ML estimates for possibly hypothetical materials:

48.2B2O3–27.2Sc2O3–24.6HfO2 glass (mol%) | ML-r²SCAN+rVV10 (remark: a learned potential made the glass) | gravimetric density 3.89 g cm⁻³
amorphous SiO2/HfO2 gate stack with 3.6×10¹⁴ cations/cm² in its PO_x dipole layer | ML-r2SCAN (remark: a learned potential made the glass; this method failed a lab check; the HfO2 is largely crystalline) | V_t shift -0.478 V